Estimated by a model fitted to DFT

surrogate r2SCAN+rVV10 run on P4/mbm V3B2(100) on Cmcm CaPtO3(010) (remark: this method failed a lab check: work of separation) finished: interfacial work of separation = 5.95 J m⁻²
surrogate r2SCAN+rVV10 run on NbGe₂(0001)/ZnPdF₆(0001) (remark: this method failed a lab check: work of separation) finished: interfacial work of separation = 3.29 J m⁻²
surrogate r2SCAN+rVV10 run on Rh(111)/Ti-terminated 211 MAX-type Ti₂AlN(0001) stack (remark: this method has passed no lab check, and failed one on pairs that react) finished: interfacial work of separation = 6.34 J m⁻²
surrogate r2SCAN+rVV10 run on RuO₂(100)/TiAl₃(112) finished: interfacial work of separation = 4.43 J m⁻²
surrogate r2SCAN+rVV10 run on P6/mmm CoSn(20-21) on Cmmm Ta5B6(010) finished: interfacial work of separation = 4.03 J m⁻²
surrogate r2SCAN+rVV10 run on Nb₂C(201)/Pm(0001) finished: interfacial work of separation = 3.18 J m⁻²
surrogate r2SCAN+rVV10 run on LaZn₅(0001)/SrF₂(111) (remark: this method failed a lab check: work of separation) finished: interfacial work of separation = 0.54 J m⁻²
surrogate r2SCAN+rVV10 run on Ti₆Ge₅(011)/BaMoO₃(110) finished: interfacial work of separation = 2.62 J m⁻²
surrogate r2SCAN+rVV10 run on Fddd TiSi2(111) on Fm-3m CsH(110) (remark: this method failed a lab check: work of separation) finished: interfacial work of separation = 0.65 J m⁻²
surrogate r2SCAN+rVV10 run on Lu(101̄0)/Ta₅Ge₃(110) finished: interfacial work of separation = 3.5 J m⁻²
surrogate r2SCAN+rVV10 run on Po(100)/La₂Sn₂O₇(100) (remark: this method failed a lab check: work of separation) finished: interfacial work of separation = 0.47 J m⁻²
surrogate r2SCAN+rVV10 run on YAg(100)/YGe₃(021) finished: interfacial work of separation = 2.8 J m⁻²
surrogate r2SCAN+rVV10 run on Na(110)/fluorite-type ThO₂(111) stack (remark: this method failed a lab check: a work of adhesion's change between two substrates) finished: interfacial work of separation = 0.37 J m⁻²
surrogate r2SCAN+rVV10 run on CoB(210)/ZrSiS(001) finished: interfacial work of separation = 1.13 J m⁻²
surrogate r2SCAN+rVV10 run on Pb(111)/Pd-terminated delafossite-type PdCoO₂(0001) stack (remark: this method has passed no lab check, and failed one on pairs that react) finished: interfacial work of separation = 3.32 J m⁻²
surrogate r2SCAN+rVV10 run on Ag₃AsS₄(010)/NaLuS₂(0001) finished: interfacial work of separation = 0.42 J m⁻²
surrogate r2SCAN+rVV10 run on Pd(110)/W₂C(010) finished: interfacial work of separation = 4.55 J m⁻²
surrogate r2SCAN+rVV10 run on Pt(111) on LiCl(001) (rock salt structure) (remark: this method failed a lab check: a work of adhesion's change between two substrates) finished: interfacial work of separation = 0.57 J m⁻²
surrogate r2SCAN+rVV10 run on C2/m Sr2Ru3O10(10-1) on Pm-3n V3Sb(100) finished: interfacial work of separation = 4.97 J m⁻²
surrogate r2SCAN+rVV10 run on Pd(001)/TaN-terminated ε-Fe2N-type Ta₂N(1̄21̄1) stack (remark: this method has passed no lab check, and failed one on pairs that react) finished: interfacial work of separation = 4.61 J m⁻²
surrogate r2SCAN+rVV10 run on Ta₂C(011̄1)/LaRh₂(111) finished: interfacial work of separation = 2.98 J m⁻²
surrogate r2SCAN+rVV10 run on ZnGa₂O₄(100)/MgGeAs₂(001) finished: interfacial work of separation = 2.32 J m⁻²
surrogate r2SCAN+rVV10 run on PbI₂(0001) [4H polytype]/CuPN₂(100) finished: interfacial work of separation = 0.51 J m⁻²
surrogate r2SCAN+rVV10 run on Y₅Si₃(0001)/Fe₂O₃(0001) (remark: this method failed a lab check: work of separation) finished: interfacial work of separation = 3.46 J m⁻²